Output of a DFT surrogate for possibly hypothetical materials

| Compound | Space group | System | Functional | Remark | Result |
|---|---|---|---|---|---|
| SrNb$_4$O$_6$ | #123 | - | ML-DFT-HSE06 | - | estimated VBM–CBM gap 0.00 eV |
| HfCuSc(1 0 0) surface | #62 | - | ML-DFT-r2SCAN | - | surface energy per unit area 1.76 J/m^2 |
| ZnF2 | P42/mnm | interstitial Li | ML-r²SCAN with HSE06 band edges | further charges may be stable | donor level (1+/0) above E$_v$ 6.02 eV |
| AcIr$_3$Sc$_2$(11$\bar{2}$1) surface | #191 | - | ML-DFT-r2SCAN | - | E$_{vac}$ − E$_F$ 3.44 eV |